Neural-network predictions (not first-principles results).

amorphous germanium-sulfur (18 at.% Ge and 82 at.% S) / an ML model of a learned potential / ρ 2.22 g/cc
amorphous gallium-antimony-tellurium-selenium (45 at.% Ga, 18 at.% Sb, 18 at.% Te and 19 at.% Se) / an ML model of a learned potential / ρ 5.12 g/cc
a-Si$_{21.6}$Al$_{15.1}$Ta$_{1.9}$O$_{43}$N$_{18.4}$ / an ML model of a learned potential / ρ 3.06 g/cc
amorphous Al76Ta12Si12 oxide / an ML model of a learned potential / ρ 3.65 g/cc
amorphous Ta60As40 oxynitride with 21% N / an ML model of a learned potential / ρ 5.88 g/cc
a-Si$_{33.7}$Y$_{4.2}$O$_{39.1}$N$_{23}$ / an ML model of a learned potential / ρ 2.92 g/cc
amorphous Te54Al46 oxynitride with 13% N / an ML model of a learned potential / ρ 4.12 g/cc
amorphous gallium-antimony-tellurium-selenium (10 at.% Ga, 17 at.% Sb, 44 at.% Te and 29 at.% Se) / an ML model of a learned potential / ρ 5.48 g/cc
a-Si$_{25.9}$Ta$_6$Al$_{3.2}$O$_{52}$N$_{13}$ / an ML model of a learned potential / ρ 3.39 g/cc
amorphous Ta/La-doped SiO$_2$ (18 cation % Ta and 6 cation % La) / an ML model of a learned potential / ρ 3.30 g/cc
amorphous Ge29Si19Se52 / an ML model of a learned potential / ρ 3.91 g/cc
amorphous gallium-silicon-antimony-selenium (11 at.% Ga, 33 at.% Si, 11 at.% Sb and 45 at.% Se) / an ML model of a learned potential / ρ 4.00 g/cc
amorphous Sb26Bi14S60 / an ML model of a learned potential / ρ 4.21 g/cc
amorphous magnesium-gallium-selenium (10 at.% Mg, 5 at.% Ga and 85 at.% Se) / an ML model of a learned potential / ρ 4.07 g/cc
amorphous Mg63La37 oxide / an ML model of a learned potential / ρ 4.56 g/cc
a-Al-Y-Sc-Si-O (cation ratio Al:Y:Sc:Si = 38:31:17:14) / an ML model of a learned potential / ρ 3.80 g/cc
amorphous germanium-silicon-antimony-tellurium-sulfur (16 at.% Ge, 8 at.% Si, 13 at.% Sb, 55 at.% Te and 8 at.% S) / an ML model of a learned potential / ρ 5.01 g/cc
amorphous Te41La24Sr20Ta15 oxide / an ML model of a learned potential / ρ 5.40 g/cc
amorphous gallium-germanium-selenium-sulfur (16 at.% Ga, 22 at.% Ge, 10 at.% Se and 52 at.% S) / an ML model of a learned potential / ρ 3.34 g/cc
amorphous germanium-arsenic-tellurium (5 at.% Ge, 12 at.% As and 83 at.% Te) / an ML model of a learned potential / ρ 5.63 g/cc
amorphous La74Si26 oxynitride with 20% N / an ML model of a learned potential / ρ 5.53 g/cc
amorphous Si80Ti20 oxide / an ML model of a learned potential / ρ 2.36 g/cc
amorphous Ga$_4$Si alloy / an ML model of a learned potential / ρ 4.51 g/cc
amorphous aluminum-arsenic-selenium (14 at.% Al, 12 at.% As and 74 at.% Se) / an ML model of a learned potential / ρ 4.02 g/cc
amorphous Sr41Ta31Si28 oxynitride with 40% N / an ML model of a learned potential / ρ 5.25 g/cc
a-Ge$_{34.6}$Mg$_{2.2}$O$_{46.8}$N$_{16.4}$ / an ML model of a learned potential / ρ 3.72 g/cc
amorphous Si76Al24 oxide / an ML model of a learned potential / ρ 2.28 g/cc
amorphous germanium-tellurium-sulfur (22 at.% Ge, 73 at.% Te and 5 at.% S) / an ML model of a learned potential / ρ 5.22 g/cc
a-Si$_{27.6}$Mg$_8$Y$_{4.4}$O$_{40.2}$N$_{19.8}$ / an ML model of a learned potential / ρ 3.02 g/cc
amorphous La57Ti27Si16 oxide / an ML model of a learned potential / ρ 5.25 g/cc
amorphous Si44La32Y24 oxide / an ML model of a learned potential / ρ 4.50 g/cc
amorphous germanium-arsenic-selenium (32 at.% Ge, 24 at.% As and 44 at.% Se) / an ML model of a learned potential / ρ 4.48 g/cc